# Predictions of a model fitted to DFT for materials that may not exist

According to ML-HSE06 + SOC, the In0.5625Ga0.4375As0.125P0.875–In0.25Al0.75As0.4375Sb0.5625 heterointerface, coherently strained to (001)-oriented GaAs (remark: this method failed a lab check) has an E_v(first layer) - E_v(second layer) of -0.86 eV.